Estimates, from a fitted model

compound | ML-estimated highest phonon frequency [wavenumbers]
MnPdS2 is 370
Na2PdN2 is 850
Te3P2 is 330
Er2S2Te [No. 164] is 290
Ge0.85Sn0.15 is 290
CaO2 is 900
Ba2Os12Sb7 is 270
P2ZnO4 is 1100
Ta2Ni4O9 is 810
Cs6Zn2Ni3Te2H12 is 1700
DyRu4Ti12 is 310
V2O2.64N0.36 is 710
Sr2LaFeS5 is 370
SrZr(GeO3)3 [P-6c2] is 910
BaCuO2 [No. 63] is 550
Na2Cr2NiO8 is 920